## monoclinic Sc2Sn2N3 (space group C2/m)
ML-r2SCAN, quasi-harmonic to first order results
mean linear thermal expansion coefficient at 300 K from r2SCAN: 9.4 ppm/°C

## cubic CrFe4Ir (space group F-43m)
ML-DFT (r2SCAN) results
mean linear CTE at 300 K: 10.5 ppm/°C

## trigonal Be3STe2 (space group P3m1)
ML-r2SCAN+rVV10, quasi-harmonic to first order results
mean linear thermal expansion coefficient at 300 K from r2SCAN: 7.9 ppm/°C

## rhombohedral La2Tc3Ge (space group R-3m)
ML-r2SCAN, quasi-harmonic to first order results
mean linear thermal expansion coefficient at 300 K from r2SCAN: 10.6 ppm/°C

## tetragonal Sn2TiO6 (space group P4_2/mnm)
ML-r2SCAN, quasi-harmonic to first order results
mean linear thermal expansion coefficient at 300 K from r2SCAN: 4.3 ppm/°C

## cubic LaMgCuAg (space group F-43m)
ML-r2SCAN, quasi-harmonic to first order results
mean linear thermal expansion coefficient at 300 K from r2SCAN: 19.8 ppm/°C

## Pd3Sn (space group Cmcm)
ML-DFT (r2SCAN) results
mean linear CTE at 300 K: 13.8 ppm/°C

## orthorhombic LaAlSe3 (space group Cmcm)
ML-r2SCAN, quasi-harmonic to first order results
mean linear thermal expansion coefficient at 300 K from r2SCAN: 12.0 ppm/°C